Estimated by a model fitted to DFT

## hexagonal CuS(0001) on a tetragonal SnO2(110) substrate
ML-estimated r2SCAN+rVV10 results
remark: this method failed a lab check: work of separation
work of separation: 1.04 J m⁻²

## cubic ScPt(110) on a hexagonal PrBr3(10-10) substrate
ML-estimated r2SCAN+rVV10 results
remark: this method failed a lab check: work of separation
work of separation: 0.62 J m⁻²

## orthorhombic Pb2OClF(010) on a cubic CsF(100) substrate
ML-estimated r2SCAN+rVV10 results
work of separation: 0.17 J m⁻²

## cubic MgAu(100) on a cubic Si(111) substrate
ML-estimated r2SCAN+rVV10 results
remark: this method failed a lab check: work of separation
work of separation: 2.42 J m⁻²